ML estimates for real and hypothetical materials (not calculations)

ML-r2SCAN+rVV10 with HSE06 band edges run on monolayer GaS on NbC(100) (remark: this method failed a lab check) finished: n-type SBH = 0.3 eV
ML-GW (G0W0 from r2SCAN) run on Al4Cd14Ga2Se7O35 (P2/c, No. 13) finished: estimated energy band gap = 3.8 eV